Output of a DFT surrogate for real and hypothetical materials (not calculations)

Formula, Space group, Case, Method, Remark, Result
cobalt aluminide (110)/Sr-terminated strontium zirconate (010), -, -, ML-r2SCAN+rVV10 with HSE06 band edges, -, n-type SBH 1.93 eV
YCaAu₂(101) surface, Pmmn, -, ML-r2SCAN+rVV10, -, surface energy γ 1.04 J/m^2
RbNbB₂O₆, Pna2₁, -, ML-r²SCAN, -, electron effective mass m* 1.80 m₀
La₇C₅₄, P3̄1m, -, ML-r²SCAN, -, Drude plasma energy ħΩ_p 4.13 eV
Mg₂AlFe₂Ge₄, P3̄m1, -, ML-r²SCAN, -, enthalpy of formation -0.03 eV/atom
ZrIr₃ (111)/Ga₂AsP (100) [zincblende (110)] stack, -, -, ML-r2SCAN+rVV10, this method failed a lab check, ideal work of separation (W_sep) 3.14 J/m^2
MgIn2I6, C2/m, -, ML-HSE06, -, estimated energy gap 2.21 eV
PbGdAlTiO₆, Pc, -, ML-r²SCAN, -, bulk elastic modulus 175 GPa
TiCl₂ in bilayer form, -, -, ML-r2SCAN+rVV10, this method failed a lab check, work of adhesion (Wad) 0.198 J/m^2
CaHf₃N₄, Amm2, -, ML-HSE06, -, estimated energy gap 0.00 eV
Ca₂TiO₄, Fd3̄m, -, ML-HSE06, -, high-frequency dielectric constant 3.39
ScTaO₄, I4̄m2, temperature: 300, ML-r²SCAN, -, direction-averaged phonon thermal conductivity of the isotopically pure crystal at 300 K from the Boltzmann transport equation with r2SCAN 13.1 W m-1 K-1